Surrogate-model predictions

Within surrogate r2SCAN+rVV10, Ta2C(0001)/MgCl2(0001) (remark: this method failed a lab check: work of separation) is found to have a work of separation of 0.2 J/m². Sc(0001) on Si3N4(10−10) (α-silicon nitride structure) was studied in surrogate r2SCAN+rVV10 (remark: this method failed its lab check), where its work of separation equals 3.6 J/m². Within surrogate r2SCAN+rVV10, Fm-3m GeTe(100) on Fm-3m SrO(100) is found to have a work of separation of 0.46 J/m². Within surrogate r2SCAN+rVV10, Fd-3m YIr2(110) on R3m GeTe(11-20) (remark: this method failed a lab check: work of separation) is found to have a work of separation of 2.74 J/m². ThNi2(10-10)/Fe3Al2Si4(001) was studied in surrogate r2SCAN+rVV10, where its work of separation equals 4.4 J/m². Within surrogate r2SCAN+rVV10, a film of Y(0001) on Sr-terminated SrMoO3(001) (cubic perovskite structure) (remark: this method has passed no lab check, and failed one on pairs that react) is found to have a work of separation of 1.68 J/m². Lu(0001)/HfGeO4(112) was studied in surrogate r2SCAN+rVV10 (remark: this method failed a lab check: work of separation), where its work of separation equals 3.65 J/m². Fm-3m Ag(111) on P63/mmc AlTi4N3(0001) was studied in surrogate r2SCAN+rVV10, where its work of separation equals 3.64 J/m².